Ag2BeS4Zr (space group #121) by ML-DFT-r2SCAN (remark: without LO-TO splitting) -> maximum zone-center phonon frequency (no LO-TO splitting) 503 cm^-1
amorphous SiO2/HfO2 with an oxide layer of 75% Li and 25% Sn by ML-DFT-r2SCAN (remark: a learned potential made the glass; this method failed a lab check; the HfO2 is largely crystalline) -> Vt shift -0.705 V
a-Si0.63Ca0.24Hf0.13O1.76 by ML-r2SCAN with HSE06's shift (remark: a learned potential made the glass; this method failed a lab check) -> predicted optical band gap Eg from the Tauc plot 6.40 eV
B16La3W4Y (space group #6), (11-1) slab by ML-DFT-r2SCAN -> electron work function 3.53 eV
CaKO4V (space group #62) by ML-DFT-HSE06 -> predicted band gap 5.40 eV
Pd3B on AlGaN2(10-10) by ML-DFT-r2SCAN -> interface energy per unit area 1.59 J m⁻²
Li2PuScSe4 (space group #10) by ML-r2SCAN+D4 -> compression modulus 46.3 GPa
Nb6O16Sr (space group #8) by ML-DFT-r2SCAN -> clamped-ion dielectric permittivity ε(∞) 5.35
MnO10SrThZn6 (space group #123), (112) slab by ML-r2SCAN+U -> E_vac − E_VBM 4.38 eV
Lu(10-11) on LaInO3(001), lattice match 2 by ML-r2SCAN+rVV10 (remark: this method failed a lab check) -> work of interfacial separation 4.05 J m⁻²
CaHfGe2O7 (space group P-1), (110) surface, from the bulk band edges by ML-DFT-r2SCAN -> E_vac − E_VBM 7.77 eV
BaMnN3Ta (space group #70), La-for-Ba substitution, under the most favorable growth conditions for the defect by ML-r2SCAN with HSE06 band edges (remark: further charges may be stable) -> defect formation energy with EF halfway between the VBM and CBM -0.12 eV
RuSi8As8S7 (space group P1) by ML-DFT-r2SCAN -> E_f -0.28 eV per atom
rhombohedral CuAlO2(01-12)/MgAl2O4(110), lattice match 2 by ML-r2SCAN+rVV10 with HSE06 band edges -> band offset VBM(CuAlO2) − VBM(MgAl2O4) 2.48 eV
PbLaVO5 (space group P-1) by ML-DFT-r2SCAN -> clamped-ion dielectric permittivity ε(∞) 4.34
PbHfO3/SrZrO3 heterojunction on a (001) PbSnO3 substrate by an ML model of a dielectric-dependent hybrid + SOC (remark: this method failed a lab check) -> band offset VBM(PbHfO3) − VBM(SrZrO3) 1.28 eV
BaPPd4 (space group #62) by ML-DFT-r2SCAN -> electrical resistivity at 300 K 58 uOhm cm
a-Hf0.7Ge0.3O2 on top of Si3Ge by ML-r2SCAN with hybrid band edges (remark: a learned potential made the glass; this method failed a lab check) -> ΔEc (Hf0.7Ge0.3O2 relative to Si3Ge) 1.62 eV
MgMn3Sb6P18S32I16 (space group P42/m), at 300 K by ML-r2SCAN+rVV10 -> lattice contribution to thermal conductivity in the isotopically pure limit 0.49 W/mK
AgSn2AlS4 (space group I-42m) by ML-GW (G0W0 from r2SCAN) -> predicted band gap 1.74 eV
a-B0.7Si0.11Na0.1Zn0.09O1.41 by ML-r2SCAN with HSE06's shift (remark: a learned potential made the glass; this method failed a lab check) -> predicted optical band gap Eg from the Tauc plot 6.49 eV
Im-3m Ta(100) on Pnma SrV2O6(001) by ML-r2SCAN+rVV10 (remark: this method failed a lab check) -> work of interfacial separation 2.74 J m⁻²
amorphous Sn50Al23Te14Ga13 oxide by ML-r2SCAN+rVV10 (remark: a learned potential made the glass) -> mass density 5.67 g/cm3
Ge3Sc2Ti3 (space group #193) by ML-DFT-r2SCAN -> E_f -0.77 eV per atom